Within ML-r²SCAN, the (10-11) face of LaMg2Bi2 (P-3m1, no. 164) is found to have a work function of 3.06 eV.